Neural-network predictions for real and hypothetical materials (not simulated directly)

NiFe$_2$(PO$_4$)$_2$ [P2$_1$/c, #14] / ML-r²SCAN+U (remark: without LO-TO splitting) / top zone-centre optical mode 1135 cm-1
Sr0.5Pb0.5TiO3–BiAl0.25Sc0.75O3 heterointerface, coherently strained to (001)-oriented LSAT / an ML model of a dielectric-dependent hybrid with spin–orbit coupling (remark: this method failed a lab check) / valence band offset ΔE$_v$ (positive if lower in BiAl$_{0.25}$Sc$_{0.75}$O$_3$) 0.23 eV
NiTcV$_4$ [I4$_1$md, #109] / ML-r²SCAN+U / formation energy -0.22 eV atom⁻¹
Ru(0001)/NaF(001) / ML-r²SCAN+rVV10 with HSE06 band edges / Schottky barrier Φ$_n$ 4.35 eV
La$_{12}$Sn$_5$Se$_{28}$ [P1, #1] / ML-r²SCAN+rVV10 / shear modulus μ 25.2 GPa
HoAuO$_3$ [R3m, #160] / ML-HSE06 (remark: 4f levels left out) / estimated band gap 3.14 eV
Y6ScTiPd14Rh2 [Fm-3m] / ML-r²SCAN / estimated band gap 0.00 eV
V$_4$OF$_2$ [C2/m, #12], (100) face / ML-r²SCAN / E$_{vac}$ − E$_F$ 4.10 eV
Rb$_2$CuSiCl$_7$ [Pnma, #62] / ML-r²SCAN+rVV10 / compression modulus 18.1 GPa
hexagonal WS$_2$(0001) on cubic CaO(100) / ML-r²SCAN+rVV10 with HSE06 band edges / valence band offset ΔE$_v$ (positive if lower in CaO) 0.11 eV
rhombohedral Ba$_3$Nb$_2$O$_8$(01$\bar{1}$5) on orthorhombic Rb$_2$S$_3$(110) / ML-r²SCAN+rVV10 with HSE06 band edges / valence band offset ΔE$_v$ (positive if lower in Rb$_2$S$_3$) -2.77 eV
Si$_{0.68}$Mg$_{0.26}$Ta$_{0.06}$O$_{0.979}$N$_{0.527}$ glass / ML-r²SCAN (remark: a learned potential made the glass) / estimated band gap (tail states included) 3.09 eV
CdGePTe [Pca21] / ML-DD-r²SCANH with spin-orbit coupling / estimated band gap 1.16 eV
GdAcFe$_2$O$_6$ [P2$_1$/m, #11], (100) face / ML-r²SCAN / ionization potential (IP) 4.98 eV
SrSnO$_3$/SrHfO$_3$ heterojunction grown on SrTiO$_3$(001) / an ML model of a dielectric-dependent hybrid with spin–orbit coupling (remark: this method failed a lab check) / conduction band offset ΔE$_c$ (positive if lower in SrSnO$_3$) 1.99 eV
NbNi$_3$ on top of BP(001) / ML-r²SCAN / interfacial energy σ 1.20 J/m2
Cs2ZnHfS4 [Fddd] / ML-r²SCAN / estimated band gap 3.61 eV
BaYLiSe$_3$ [Cmcm, #63], lithium monovacancy (VLi) / ML-DD-RSH-CAM (remark: further charges may be stable) / (1-/0) thermodynamic transition level above the valence band edge 0.39 eV
LiAs [P3$_2$21, #154], (11$\bar{2}$0) face / ML-RPBE / energy of carbon adsorption with the revised Perdew–Burke–Ernzerhof (RPBE) functional 4.09 eV
BiAlO$_3$/CaTiO$_3$ heterojunction grown on SrTiO$_3$(001) / an ML model of a dielectric-dependent hybrid with spin–orbit coupling (remark: this method failed a lab check) / valence band offset ΔE$_v$ (positive if lower in CaTiO$_3$) 0.62 eV
Sr$_2$NiHfO$_6$ [I222, #23] / ML-r²SCAN+U / estimated band gap 1.01 eV
glassy Fe$_{55}$Co$_{19}$Ge$_{26}$ / ML-r²SCAN (remark: a learned potential made the glass; the modulus is about 15% above a fully relaxed glass's) / modulus of elasticity in tension 130 GPa
AlB2-type YSi$_2$(10$\bar{1}$0) contact to InSe(0001) (P$\bar{6}$m2) / ML-r²SCAN+rVV10 with HSE06 band edges (remark: this method failed a lab check) / Schottky barrier Φ$_n$ -0.13 eV
Ba$_{20}$Pd$_{17}$Au$_{16}$ [Cm, #8] / ML-r²SCAN+rVV10 / estimated band gap 0.00 eV